Machine-learning estimates, not calculations

P-42m AgIn5Se8(001) covered by Fm-3m Al(110)
functional: surrogate r²SCAN+rVV10
remark: this method failed a lab check: work of separation
W_sep: 0.73 J/m2

Immm Rb2PtS2(011) covered by R-3m CuGaO2(01-12)
functional: surrogate r²SCAN+rVV10
W_sep: 0.67 J/m2